ML-r2SCAN predicts that Sr2MgGa2Ni19 [Cmcm] has a √⟨v_F²⟩ of 2.27 ×10⁵ m/s.
ML-r2SCAN predicts that Ir3Cd [Pm-3m] has a √⟨v_F²⟩ of 4.55 ×10⁵ m/s.
ML-r2SCAN gives CuRhS4 [C2/m] a √⟨v_F²⟩ of 3.44 ×10⁵ m/s.
ML-r2SCAN predicts that Zr5Y4Zn [P4/mmm] has a √⟨v_F²⟩ of 2.71 ×10⁵ m/s.
ML-r2SCAN predicts that Sr2NiAg4Si3 [P-4m2] has a √⟨v_F²⟩ of 5.78 ×10⁵ m/s.
ML-r2SCAN gives EuRhAsF [P4/nmm] a √⟨v_F²⟩ of 1.98 ×10⁵ m/s.
ML-r2SCAN predicts that V4Cr3Ga [P4/mmm] has a √⟨v_F²⟩ of 2.70 ×10⁵ m/s.
ML-r2SCAN predicts that LaCoAg2B [P4/mmm] has a √⟨v_F²⟩ of 3.89 ×10⁵ m/s.
ML-r2SCAN gives Sr2PtSi2 [C2/m] a √⟨v_F²⟩ of 4.44 ×10⁵ m/s.
ML-r2SCAN predicts that SmMo6S8 [R-3] has a √⟨v_F²⟩ of 1.80 ×10⁵ m/s.
ML-r2SCAN predicts that La2Ni6Sn12W [Immm] has a √⟨v_F²⟩ of 4.12 ×10⁵ m/s.
ML-r2SCAN predicts that Cu2Ag3 [P4/nmm] has a √⟨v_F²⟩ of 12.3 ×10⁵ m/s.
ML-r2SCAN gives Gd4TmSnGeB [Pmmm] a √⟨v_F²⟩ of 3.24 ×10⁵ m/s.
ML-r2SCAN predicts that ordered CuIn1.5Al0.5 [P-4m2] has a √⟨v_F²⟩ of 12.5 ×10⁵ m/s.
ML-r2SCAN gives GeNi2 [Cmcm] a √⟨v_F²⟩ of 4.24 ×10⁵ m/s.
ML-r²SCAN+rVV10 predicts that RuTa2P6 [C2/m] has a √⟨v_F²⟩ of 4.22 ×10⁵ m/s.